Properties predicted by machine learning (not calculations)

ML-r2SCAN with HSE06's shift gives glassy Hf$_{19.5}$Nb$_{15.9}$O$_{36.2}$N$_{28.4}$ (remark: a learned potential made the glass; this method failed a lab check) a predicted E$_g$ (Tauc) of 3.02 eV.

ML-r2SCAN with HSE06's shift gives glassy zirconium titanium aluminum oxide (Zr$_{0.75}$Ti$_{0.13}$Al$_{0.12}$O$_{1.94}$) (remark: a learned potential made the glass; this method failed a lab check) a predicted E$_g$ (Tauc) of 4.50 eV.

ML-r2SCAN with HSE06's shift gives glassy titanium magnesium tantalum oxide (Ti$_{0.69}$Mg$_{0.28}$Ta$_{0.03}$O$_{1.735}$) (remark: a learned potential made the glass; this method failed a lab check) a predicted E$_g$ (Tauc) of 4.17 eV.

ML-r2SCAN with HSE06's shift predicts that amorphous Y55Nb45 oxide (remark: a learned potential made the glass; this method failed a lab check) has a predicted E$_g$ (Tauc) of 4.52 eV.

ML-r2SCAN with HSE06's shift predicts that glassy (Hf$_{0.83}$Si$_{0.17}$)O$_2$ (remark: a learned potential made the glass; this method failed a lab check) has a predicted E$_g$ (Tauc) of 5.63 eV.

ML-r2SCAN with HSE06's shift predicts that amorphous Fe67Hf17Zr9Ti7 oxide (remark: a learned potential made the glass; this method failed a lab check) has a predicted E$_g$ (Tauc) of 4.03 eV.

ML-r2SCAN with HSE06's shift predicts that amorphous Nb52B38P10 oxide (remark: a learned potential made the glass; this method failed a lab check) has a predicted E$_g$ (Tauc) of 4.34 eV.

ML-r2SCAN with HSE06's shift predicts that glassy As-Ge-Te-S (18 at.% Ge, 17 at.% Te and 13 at.% S, balance As) (remark: a learned potential made the glass; this method failed a lab check) has a predicted E$_g$ (Tauc) of 0.75 eV.

ML-r2SCAN with HSE06's shift predicts that amorphous Si58P42 oxide (remark: a learned potential made the glass; this method failed a lab check) has a predicted E$_g$ (Tauc) of 7.67 eV.

ML-r2SCAN with HSE06's shift predicts that glassy W$_{21.2}$La$_{6.1}$Si$_{4.8}$O$_{39.4}$N$_{28.5}$ (remark: a learned potential made the glass; this method failed a lab check) has a predicted E$_g$ (Tauc) of 3.27 eV.

ML-r2SCAN with HSE06's shift gives glassy hafnium tantalum oxide (Hf$_{0.69}$Ta$_{0.31}$O$_{2.155}$) (remark: a learned potential made the glass; this method failed a lab check) a predicted E$_g$ (Tauc) of 4.93 eV.

ML-r2SCAN with HSE06's shift predicts that glassy Ge-Se-Ga (39 at.% Se and 21 at.% Ga, balance Ge) (remark: a learned potential made the glass; this method failed a lab check) has a predicted E$_g$ (Tauc) of 0.80 eV.

ML-r2SCAN with HSE06's shift gives glassy tantalum phosphorus scandium oxide (Ta$_{0.74}$P$_{0.15}$Sc$_{0.11}$O$_{2.39}$) (remark: a learned potential made the glass; this method failed a lab check) a predicted E$_g$ (Tauc) of 4.79 eV.

ML-r2SCAN with HSE06's shift gives glassy Te-Ge-Sb (21 at.% Ge and 6 at.% Sb, balance Te) (remark: a learned potential made the glass; this method failed a lab check) a predicted E$_g$ (Tauc) of 0.56 eV.

ML-r2SCAN with HSE06's shift gives glassy Si$_{21.3}$B$_{16.7}$O$_{50.9}$N$_{11.2}$ (remark: a learned potential made the glass; this method failed a lab check) a predicted E$_g$ (Tauc) of 5.80 eV.

ML-r2SCAN with HSE06's shift predicts that amorphous Al39Ta38Co23 oxide (remark: a learned potential made the glass; this method failed a lab check) has a predicted E$_g$ (Tauc) of 4.60 eV.